SrSnO3/BaHf0.75Sn0.25O3 on SrZr0.5Hf0.5O3(001) | an ML model of a dielectric-dependent hybrid with spin–orbit coupling (remark: this method failed a lab check) | electron barrier from the first layer into the second: 2.3 eV
LaScO3/KTaO3 interface, (001) orientation, at the in-plane lattice constant of SrSn0.25Ti0.75O3 | an ML model of a dielectric-dependent hybrid with spin–orbit coupling (remark: this method failed a lab check) | electron barrier from the first layer into the second: -2.6 eV
SrHfO3/BiYO3 interface, (001) orientation, at the in-plane lattice constant of PbZr0.75Ti0.25O3 | an ML model of a dielectric-dependent hybrid with spin–orbit coupling (remark: this method failed a lab check) | electron barrier from the first layer into the second: -1.3 eV
SrxPb1−xHfO3 (x = 0.5)/BaxSr1−xTiO3 (x = 0.5) interface, (001) orientation, at the in-plane lattice constant of PbSnO3 | an ML model of a dielectric-dependent hybrid with spin–orbit coupling (remark: this method failed a lab check) | electron barrier from the first layer into the second: -1.5 eV
YxBi1−xScO3 (x = 0.5)/KNbO3 interface, (001) orientation, at the in-plane lattice constant of KNbO3 | an ML model of a dielectric-dependent hybrid with spin–orbit coupling (remark: this method failed a lab check) | electron barrier from the first layer into the second: -2.1 eV
β-Al1.25In0.5Ga0.25O3/β-Sc0.5In0.25Y1.25O3 on β-Al0.5Ga1.5O3(−201) | an ML model of a dielectric-dependent hybrid with spin–orbit coupling (remark: this method failed a lab check) | electron barrier from the first layer into the second: 1.3 eV
LaAlxY1−xO3 (x = 0.5)/BaZrO3 interface, (001) orientation, at the in-plane lattice constant of PrScO3 | an ML model of a dielectric-dependent hybrid with spin–orbit coupling (remark: this method failed a lab check) | electron barrier from the first layer into the second: -1.9 eV
BaGeO3/KxAg1−xNbO3 (x = 0.5) interface, (001) orientation, at the in-plane lattice constant of KTa0.75Nb0.25O3 | an ML model of a dielectric-dependent hybrid with spin–orbit coupling (remark: this method failed a lab check) | electron barrier from the first layer into the second: 1.0 eV